{"compound": "B-type pentoxide-type Nb2O5(100)/Ag(111) interface", "method": "ML-r2SCAN+rVV10 with HSE06 band edges", "n-type Schottky barrier height [eV]": 0.3}
{"compound": "melt-quenched amorphous ZrHfTiOx (Zr:Hf:Ti = 47:28:25)", "method": "ML-r2SCAN+rVV10", "remark": "a learned potential made the glass", "elastic modulus [GPa]": 138}
{"compound": "CaMn2ZnSnO8", "space_group": "C2/m", "method": "ML-r2SCAN+U", "CBM effective mass [m_0]": 2.0}
{"compound": "MoS2", "space_group": "R3m", "system": "N on S's site", "method": "ML-DFT-HSE06", "remark": "further charges may be stable", "charge-state transition level (+1/0) referenced to the VBM [eV]": 0.0}
{"compound": "melt-quenched amorphous Ge–Se–S (42 at.% Ge, 22 at.% Se and 36 at.% S)", "method": "ML-r2SCAN+rVV10", "remark": "a learned potential made the glass", "mass density (ρ) [g/cm³]": 3.8}
{"compound": "Ca2N/ML arsenene", "method": "ML-r2SCAN+rVV10 with HSE06 band edges", "remark": "this method failed a lab check", "n-type Schottky barrier height [eV]": 0.6}
{"compound": "Fr2Si4P6Pt", "space_group": "P-1", "system": "(110) surface", "method": "ML-DFT-r2SCAN", "Ead of O using r²SCAN [eV]": -0.6}
{"compound": "Ga2SnGe5", "space_group": "#111", "system": "(101) surface plane", "method": "ML-RPBE", "E_surf [J m-2]": 0.7}